Estimates for ideal, clean interfaces

Within ML-predicted r2SCAN+rVV10, NiMnSb(110)/AuSn(10-10) is found to have a work of separation W_sep of 1.85 J/m2. Within ML-predicted r2SCAN+rVV10, Cr(110) on V-ended V2AlC(0001) (211 MAX structure) (remark: this method has passed no lab check, and failed one on pairs that react) is found to have a work of separation W_sep of 5.16 J/m2. Within ML-predicted r2SCAN+rVV10, Cu2GeTe3(010)/RuAl(100) is found to have a work of separation W_sep of 2.97 J/m2. Pm-3m RuAl(110) on I4/mcm Ta2B(211) was studied in ML-predicted r2SCAN+rVV10, where its work of separation W_sep equals 5.1 J/m2. Within ML-predicted r2SCAN+rVV10, Re(10-10)/Mo2C(010) is found to have a work of separation W_sep of 5.22 J/m2. Within ML-predicted r2SCAN+rVV10, Si-terminated Mo3Si(110) covered by In(101) (remark: this method has passed no lab check, and failed one on pairs that react) is found to have a work of separation W_sep of 1.52 J/m2. PtCoO2(0001)/V2C(010) was studied in ML-predicted r2SCAN+rVV10, where its work of separation W_sep equals 6.31 J/m2. Within ML-predicted r2SCAN+rVV10, I4/mcm Ta2Si(211) on Fm-3m Ag(111) is found to have a work of separation W_sep of 2.67 J/m2.